Surrogate-model predictions

{"compound": "P-6m2 WC(11-20) on Fm-3m Ca(111)", "method": "ML-predicted r²SCAN+rVV10", "work of interfacial separation [J m⁻²]": 2.56}
{"compound": "I4/mmm molybdenum disilicide (001) with a P6₃/mmc Nb₂AlC(0001) overlayer", "method": "ML-predicted r²SCAN+rVV10", "work of interfacial separation [J m⁻²]": 4.85}
{"compound": "Pm-3m Ti3AlC(100) on Pnma Sb2Se3(100)", "method": "ML-predicted r²SCAN+rVV10", "remark": "this method failed a lab check: work of separation", "work of interfacial separation [J m⁻²]": 2.07}
{"compound": "R-3m RbNdO₂(10-14) with a F-43m zinc sulfide (110) overlayer", "method": "ML-predicted r²SCAN+rVV10", "work of interfacial separation [J m⁻²]": 0.61}
{"compound": "P6₃/mmc palladium monotelluride (0001) with a P6₃/mmc niobium diselenide (0001) overlayer", "method": "ML-predicted r²SCAN+rVV10", "work of interfacial separation [J m⁻²]": 0.96}
{"compound": "Tl(0001) on Ta-ended Ta2N(10−11) (ε-Fe2N structure)", "method": "ML-predicted r²SCAN+rVV10", "remark": "this method has passed no lab check, and failed one on pairs that react", "work of separation (WoS) [J m⁻²]": 2.4}
{"compound": "C2/c strontium metasilicate (10-1) with a P-62m palladium silicide (10-10) overlayer", "method": "ML-predicted r²SCAN+rVV10", "remark": "this method failed a lab check: work of separation", "work of interfacial separation [J m⁻²]": 0.96}
{"compound": "P6₃/mcm Zr₅Si₃(10-10) with a Pm-3m BaNbO₃(110) overlayer", "method": "ML-predicted r²SCAN+rVV10", "work of interfacial separation [J m⁻²]": 2.41}
{"compound": "P4/mbm Nb3B2(110) on I41/amd WB(001)", "method": "ML-predicted r²SCAN+rVV10", "work of interfacial separation [J m⁻²]": 4.99}
{"compound": "Pnma SrNbO3(010) on F-43m AlP(100)", "method": "ML-predicted r²SCAN+rVV10", "remark": "this method failed a lab check: work of separation", "work of interfacial separation [J m⁻²]": 2.12}
{"compound": "P6₃/mmc SrCuAs(10-10) with a Fm-3m germanium telluride (100) overlayer", "method": "ML-predicted r²SCAN+rVV10", "work of interfacial separation [J m⁻²]": 0.98}
{"compound": "P4/mbm Nb₃Si₂(110) with a Fm-3m copper(111) overlayer", "method": "ML-predicted r²SCAN+rVV10", "work of interfacial separation [J m⁻²]": 3.62}